crystal; theory; energy per unit area to separate the interface into unrelaxed slabs [J m⁻²]
monolayer WS2 on Ru(10-11); ML-r2SCAN+rVV10; 1.6
PdBi2/1L-InSe contact; ML-r2SCAN+rVV10; 0.3